Properties predicted by machine learning for possibly hypothetical materials.

According to ML-r2SCAN with HSE06 band edges, the oxygen vacancy in TaVSiO₇ [P2₁3, #198] (remark: further charges may be stable) has a charge-state transition level (+/0) referenced to the VBM of 4.0 eV.